Estimates, from a fitted model

# ML-estimated bandgap [eV]
AlCeCrO6 = 2.14
Li0.8Na0.2H2N = 4.16
Bi2Se8SiSr3 = 1.15
Ba2AgGe3 = 0.33
As3Cs3MgZn2 = 1.11
HgS0.8W0.2O4 = 3.80
ILaSe = 2.93
Cs2FeC4S4 = 2.38
Ba2Ti2WO9 = 3.27
Bi0.04La0.96CuSeO = 2.64
CsSb2Te4 = 0.62
IOP = 2.88
BaN2Zn2 = 1.42
La1.98Ce0.02O3Fe2S2 = 1.70
BrFeSbSe2 = 1.20
BBi3O3S3 = 1.59